Estimates for ideal, clean interfaces

According to ML-predicted r2SCAN+rVV10, a Fm-3m YSb (100)/R-3m CaCN2 (01-12) junction (remark: this method failed a lab check: work of separation) has a work of separation of 0.46 J/m².
At the ML-predicted r2SCAN+rVV10 level, P63/mmc Cr2AlC(0001) on Pm-3m CsBr(110) (remark: this method failed a lab check: work of separation) shows a work of separation of 0.47 J/m².